Neural-network predictions (not calculations).

[ML-r²SCAN+rVV10] KCuPaSe3 (Cmcm, no. 63) (remark: without LO-TO splitting): highest phonon wavenumber at q = 0 (without LO–TO splitting) = 211 1/cm
[ML-r²SCANh] Ti2Ta2O9 (Pmmn, no. 59) (remark: without LO-TO splitting): highest phonon wavenumber at q = 0 (without LO–TO splitting) = 959 1/cm
[ML-r²SCAN0] FrLaHf2O6 (P-31m, no. 162) (remark: without LO-TO splitting): highest phonon wavenumber at q = 0 (without LO–TO splitting) = 730 1/cm
[ML-r²SCAN] HgCo2O4 (Fd-3m, no. 227) (remark: without LO-TO splitting): highest phonon wavenumber at q = 0 (without LO–TO splitting) = 683 1/cm
[ML-r²SCAN+U+rVV10] BaLa2Cr2TiO9 (Cmmm, no. 65) (remark: without LO-TO splitting): highest phonon wavenumber at q = 0 (without LO–TO splitting) = 776 1/cm
[ML-r²SCAN+rVV10] CaYCuS2Se (Cmcm, no. 63) (remark: without LO-TO splitting): highest phonon wavenumber at q = 0 (without LO–TO splitting) = 292 1/cm
[ML-r²SCAN+U] Ti6Hg3Te4Cl2O18 (Cc, no. 9) (remark: without LO-TO splitting): highest phonon wavenumber at q = 0 (without LO–TO splitting) = 867 1/cm
[ML-r²SCAN] CoIrTiSe4 (Cm) (remark: without LO-TO splitting): highest phonon wavenumber at q = 0 (without LO–TO splitting) = 305 1/cm
[ML-r²SCAN] ZnSr4Au2O8 (I4/mmm, no. 139) (remark: without LO-TO splitting): highest phonon wavenumber at q = 0 (without LO–TO splitting) = 617 1/cm
[ML-r²SCAN] Nb2Cu3Au3F25 (C2, no. 5) (remark: without LO-TO splitting): highest phonon wavenumber at q = 0 (without LO–TO splitting) = 725 1/cm
[ML-r²SCAN] Li4Hf3Cu9SbTe14 (P4_2/mmc, no. 131) (remark: without LO-TO splitting): highest phonon wavenumber at q = 0 (without LO–TO splitting) = 318 1/cm
[ML-r²SCAN+U] Sc2NiO4 (Cmce, no. 64) (remark: without LO-TO splitting): highest phonon wavenumber at q = 0 (without LO–TO splitting) = 690 1/cm